crystal  method  remark  threshold voltage shift ΔVth [V]
amorphous SiO2/HfO2 with an oxide layer of 75% P and 25% Nd  ML-r²SCAN  a learned potential made the glass; this method failed a lab check; the HfO2 is largely crystalline  -0.495
a-SiO2/HoO_x/a-HfO2  ML-r²SCAN  a learned potential made the glass; this method failed a lab check; the HfO2 is largely crystalline  -0.340
a-SiO2/a-HfO2 interface with Gd–Cs oxide interlayer (cation ratio 75:25)  ML-r²SCAN  a learned potential made the glass; this method failed a lab check; the HfO2 is largely crystalline  -0.795
a-SiO2/a-HfO2 interface with Bi–Lu oxide interlayer (cation ratio 75:25)  ML-r²SCAN  a learned potential made the glass; this method failed a lab check; the HfO2 is largely crystalline  -0.619
amorphous SiO2/HfO2 with an oxide layer of 50% Ce and 50% P  ML-r²SCAN  a learned potential made the glass; this method failed a lab check; the HfO2 is largely crystalline  -0.584
amorphous SiO2/HfO2 with an oxide layer of 75% Mg and 25% Sc  ML-r²SCAN  a learned potential made the glass; this method failed a lab check; the HfO2 is largely crystalline  -0.312
amorphous SiO2/HfO2 with an oxide layer of 50% Mo and 50% Y  ML-r²SCAN  a learned potential made the glass; this method failed a lab check; the HfO2 is largely crystalline  -0.257
a-SiO2/a-HfO2 interface with Dy–Gd oxide interlayer (cation ratio 75:25)  ML-r²SCAN  a learned potential made the glass; this method failed a lab check; the HfO2 is largely crystalline  -0.401
amorphous SiO2/HfO2 with an oxide layer of Bi  ML-r²SCAN  a learned potential made the glass; this method failed a lab check; the HfO2 is largely crystalline  -0.719
a-SiO2/a-HfO2 interface with Li–P oxide interlayer (cation ratio 75:25)  ML-r²SCAN  a learned potential made the glass; this method failed a lab check; the HfO2 is largely crystalline  -0.783
a-SiO2/a-HfO2 interface with Sn–Mg oxide interlayer (cation ratio 75:25)  ML-r²SCAN  a learned potential made the glass; this method failed a lab check; the HfO2 is largely crystalline  -0.097
a-SiO2/a-HfO2 interface with C–Dy oxide interlayer (cation ratio 75:25)  ML-r²SCAN  a learned potential made the glass; this method failed a lab check; the HfO2 is largely crystalline  -0.499
amorphous SiO2/HfO2 with a mixed-oxide dipole layer (50% Bi, 50% Gd, 3.6×10¹⁴ cations/cm²)  ML-r²SCAN  a learned potential made the glass; this method failed a lab check; the HfO2 is largely crystalline  -0.619
a-SiO2/a-HfO2 interface with Zr–P oxide interlayer (cation ratio 75:25)  ML-r²SCAN  a learned potential made the glass; this method failed a lab check; the HfO2 is largely crystalline  -0.179
a-SiO2/a-HfO2 interface with V–La oxide interlayer (cation ratio 75:25)  ML-r²SCAN  a learned potential made the glass; this method failed a lab check; the HfO2 is largely crystalline  -0.323
a-SiO2/TbO_x/a-HfO2  ML-r²SCAN  a learned potential made the glass; this method failed a lab check; the HfO2 is largely crystalline  -0.410